Surrogate-model predictions

{"compound": "wurtzite BeO", "system": "mobile interstitial Pd in the +1 charge state", "method": "surrogate HSE06", "migration barrier [eV]": 0.78}
{"compound": "β-Si3N4", "system": "Ca on the Si sublattice next to a single C atom replacing Si", "method": "surrogate HSE06", "charge-conserving binding energy for C_Si(0) + Ca_Si(-1) → C_Si–Ca_Si(-1) [eV]": 1.52}
{"compound": "4H-SiC", "space_group": "P63mc", "system": "nearest-neighbour configuration of the Si vacancy and one Si atom in place of a host C atom", "method": "estimated HSE06", "remark": "shallow levels aren't counted", "E_C − ε(+1/0) [eV]": 2.28}
{"compound": "wurtzite GaN", "system": "one Nb atom in place of a host Ga atom paired with the Fe-on-Ga substitution at nearest-neighbour distance", "method": "ML-estimated HSE06", "pair binding energy (Fe_Ga(0) + Nb_Ga(0) → Fe_Ga–Nb_Ga(0)) [eV]": 0.69}
{"compound": "silicon", "system": "nearest-neighbour configuration of an interstitial N atom and Pd substituting for Si", "method": "ML-estimated HSE06", "remark": "shallow levels aren't counted", "+1/0 charge-state transition energy above the VBM [eV]": 0.38}
{"compound": "zinc-blende GaP", "system": "V_Ga-O_i pair", "method": "ML-HSE06", "defect-pair binding energy for v_Ga(0) + O_i(0) + h⁺ → v_Ga–O_i(+1) [eV]": 1.37}
{"compound": "bixbyite Y2O3", "system": "As_O-Zr_Y complex", "method": "estimated HSE06", "remark": "shallow levels aren't counted", "ε(-1/-2) − E_V [eV]": 5.44}
{"compound": "h-BN", "space_group": "P63/mmc", "system": "first-neighbour pair formed by a single Mo atom replacing B and an extra Li atom between lattice sites", "method": "ML-predicted HSE06", "remark": "shallow levels aren't counted", "+3/+2 level, VBM-referenced [eV]": 0.52}